Compound & Case & Method & Ionization potential [eV] \\
\hline
monoclinic InNbO4(001) & from the bulk band edges & ML-HSE06 & 8.24 \\